Surrogate-model predictions

Calculations on the Li_i defect directly beside substitutional Li on the Al site in α-Al2O3 with ML-estimated HSE06 yield a binding energy associated with Li_Al(0) + Li_i(+1) → Li_Al–Li_i(+1) of 0.79 eV.
With ML-predicted HSE06, we obtain for substitutional carbon on the oxygen sublattice paired with niobium at a titanium site in anatase (TiO2) a complex binding energy, C_O(+1) + Nb_Ti(+1) → C_O–Nb_Ti(+2) of 0.04 eV.